Machine-learning estimates, not calculations

Crystal & Functional & Remark & Work of separation [J/m²] \\
\hline
TaNi$_{2}$ (001) with a SiTe$_{2}$ (01$\bar{1}$1) overlayer & estimated r2SCAN+rVV10 & - & 3.1 \\
Fm-3m Pd(100) on R-3m NaInS2(10-11) & estimated r2SCAN+rVV10 & this method failed a lab check: work of separation & 1.67 \\
OsAl$_{2}$ (001) with a ZnSe (110) overlayer & estimated r2SCAN+rVV10 & - & 1.1 \\
TaAs$_{2}$ (20$\bar{1}$) with a Mo$_{3}$Ge (110) overlayer & estimated r2SCAN+rVV10 & - & 3.41 \\
Pm-3m TiRe(111) on Pm-3m FeNi3(111) & estimated r2SCAN+rVV10 & - & 4.7 \\
Ibam SiSe2(110) on Fm-3m SrO(100) & estimated r2SCAN+rVV10 & - & 0.24 \\
tetragonal BaTiO$_{3}$ (100) with a Co$_{2}$B (101) overlayer & estimated r2SCAN+rVV10 & this method failed a lab check: work of separation & 1.81 \\
K$_{2}$Se$_{3}$ (110) with a hexagonal GaN (10$\bar{1}$0) overlayer & estimated r2SCAN+rVV10 & - & 0.62 \\
LiH (100) with a CuBS$_{2}$ (110) overlayer & estimated r2SCAN+rVV10 & - & 0.37 \\
Pt (001) on top of N-terminated antiperovskite-structured Ti$_{3}$AlN (111) & estimated r2SCAN+rVV10 & this method has passed no lab check, and failed one on pairs that react & 4.73 \\
ZnCl$_{2}$ (010) with a BaHCl (001) overlayer & estimated r2SCAN+rVV10 & - & 0.62 \\
HfSi (001) with a TbMg (110) overlayer & estimated r2SCAN+rVV10 & - & 2.14 \\
YSi (001) with a FeNi (100) overlayer & estimated r2SCAN+rVV10 & - & 2.84 \\
Imm2 Cu2SnTe3(010) on P63/mmc Mg(0001) & estimated r2SCAN+rVV10 & - & 0.84 \\
monoclinic HfZrO$_{4}$ (001) [ferroelectric hafnia (100)] with a BiGaO$_{3}$ (100) overlayer & estimated r2SCAN+rVV10 & - & 1.85 \\
Li (110) with a TaO$_{2}$ (100) overlayer & estimated r2SCAN+rVV10 & - & 1.38 \\